the silicon(001)/Nb4N5 interface was studied in ML-r2SCAN with HSE06 band edges (remark: this method failed a lab check), where its electron Schottky barrier equals 0.6 eV.
Within ML-r2SCAN with HSE06 band edges, YGa6 on GaN(000-1) (remark: this method failed a lab check) is found to have an electron Schottky barrier of 0.7 eV.
the SiGe(001)/Hf5Ga3 interface was studied in ML-r2SCAN with HSE06 band edges (remark: this method failed a lab check), where its electron Schottky barrier equals 0.5 eV.
the zinc sulfide (110)/RhPb interface was studied in ML-r2SCAN with HSE06 band edges (remark: this method failed a lab check), where its electron Schottky barrier equals 1.7 eV.
Within ML-r2SCAN with HSE06 band edges, VGe2 on GaN(10-10) (remark: this method failed a lab check) is found to have an electron Schottky barrier of 0.7 eV.
Within ML-r2SCAN with HSE06 band edges, Pd2Ga on c-BN(001) (remark: this method failed a lab check) is found to have an electron Schottky barrier of 3.4 eV.
Within ML-r2SCAN with HSE06 band edges, PtGe on InGaP2(001) (remark: this method failed a lab check) is found to have an electron Schottky barrier of 1.0 eV.
Within ML-r2SCAN with HSE06 band edges, RhSn on ZnO(0001) (remark: this method failed a lab check) is found to have an electron Schottky barrier of -0.2 eV.
Within ML-r2SCAN with HSE06 band edges, the β-Ga2O3(-201)/VNi2 interface (remark: this method failed a lab check) is found to have an electron Schottky barrier of -0.1 eV.
Within ML-r2SCAN with HSE06 band edges, the aluminum nitride (10-10)/gadolinium hexaboride interface (remark: this method failed a lab check; 4f levels left out) is found to have an electron Schottky barrier of 2.3 eV.
Within ML-r2SCAN with HSE06 band edges, the AlGaN2(0001)/Pt3In interface (remark: this method failed a lab check) is found to have an electron Schottky barrier of 2.1 eV.
Within ML-r2SCAN with HSE06 band edges, Sc2Pt on AlGaN2(0001) (remark: this method failed a lab check) is found to have an electron Schottky barrier of 1.1 eV.
Within ML-r2SCAN with HSE06 band edges, the O-terminated diamond(111)/CuZn interface (remark: this method failed a lab check) is found to have an electron Schottky barrier of 4.2 eV.
AuIn2 on CdTe(001) was studied in ML-r2SCAN with HSE06 band edges (remark: this method failed a lab check), where its electron Schottky barrier equals 0.3 eV.
the diamond(111)/Rh3Se8 interface was studied in ML-r2SCAN with HSE06 band edges (remark: this method failed a lab check), where its electron Schottky barrier equals 3.9 eV.
the gallium nitride (0001)/Ta5B6 interface was studied in ML-r2SCAN with HSE06 band edges (remark: this method failed a lab check), where its electron Schottky barrier equals 1.2 eV.
Within ML-r2SCAN with HSE06 band edges, RhGa on ZnO(0001) (remark: this method failed a lab check) is found to have an electron Schottky barrier of -0.1 eV.
Within ML-r2SCAN with HSE06 band edges, PtAl2 on 4H-SiC(000-1) (remark: this method failed a lab check) is found to have an electron Schottky barrier of 1.4 eV.
Within ML-r2SCAN with HSE06 band edges, Y3Au2 on Ge(111) (remark: this method failed a lab check) is found to have an electron Schottky barrier of 0.4 eV.
Within ML-r2SCAN with HSE06 band edges, the indium arsenide (001)/V3Ge interface (remark: this method failed a lab check) is found to have an electron Schottky barrier of -0.3 eV.
the silicon(001)/VIr3 interface, with Au segregated at the interface was studied in ML-r2SCAN with HSE06 band edges (remark: this method failed a lab check), where its electron Schottky barrier equals 0.7 eV.
Ta5As4 on GaN(0001) was studied in ML-r2SCAN with HSE06 band edges (remark: this method failed a lab check), where its electron Schottky barrier equals 0.6 eV.
Within ML-r2SCAN with HSE06 band edges, the silicon(001)/AgZn interface, with Ga segregated at the interface (remark: this method failed a lab check) is found to have an electron Schottky barrier of 0.6 eV.
the H-terminated diamond(111)/tin triphosphide interface was studied in ML-r2SCAN with HSE06 band edges (remark: this method failed a lab check), where its electron Schottky barrier equals 4.8 eV.
the germanium(111)/YGa interface was studied in ML-r2SCAN with HSE06 band edges (remark: this method failed a lab check), where its electron Schottky barrier equals 0.5 eV.
the c-BN(001)/Ni3Sn4 interface was studied in ML-r2SCAN with HSE06 band edges (remark: this method failed a lab check), where its electron Schottky barrier equals 3.3 eV.
the AlGaSb2(001)/rhodium dioxide interface was studied in ML-r2SCAN with HSE06 band edges (remark: this method failed a lab check), where its electron Schottky barrier equals 0.9 eV.
the InGaP2(001)/AuGa interface was studied in ML-r2SCAN with HSE06 band edges (remark: this method failed a lab check), where its electron Schottky barrier equals 1.0 eV.
Within ML-r2SCAN with HSE06 band edges, the 6H-SiC(000-1)/lutetium interface (remark: this method failed a lab check) is found to have an electron Schottky barrier of 1.6 eV.
the AlGaAs2(110)/NbRh3 interface was studied in ML-r2SCAN with HSE06 band edges (remark: this method failed a lab check), where its electron Schottky barrier equals 0.8 eV.
the zinc oxide (000-1)/ZrMo2 interface was studied in ML-r2SCAN with HSE06 band edges (remark: this method failed a lab check), where its electron Schottky barrier equals 0.1 eV.
Within ML-r2SCAN with HSE06 band edges, TiCr2 on diamond(001) (remark: this method failed a lab check) is found to have an electron Schottky barrier of 3.8 eV.